Among its properties, the Zr-Nb-Rh compound ZrNbRh (P6$_{3}$/mmc) has an ML-estimated compression modulus of 180 GPa.